Estimates for ideal, clean interfaces

Within ML-estimated r2SCAN+rVV10, the HfN(100) [Fm-3m]/MnO(100) [Fm-3m] interface (remark: this method failed a lab check: work of separation) is found to have an ideal work of separation of 3 J/m^2. Within ML-estimated r2SCAN+rVV10, P63/mmc BaAgP(0001) on P21 Te2O5(100) is found to have an ideal work of separation of 2.26 J/m^2. Within ML-estimated r2SCAN+rVV10, the CuSe2(010) [Pnnm]/Hf(0001) [P6_3/mmc] interface is found to have an ideal work of separation of 3.48 J/m^2. Within ML-estimated r2SCAN+rVV10, Ce(001) deposited on Y-terminated YB2(11−21) (aluminium diboride type) (remark: this method has passed no lab check, and failed one on pairs that react) is found to have an ideal work of separation of 1.91 J/m^2.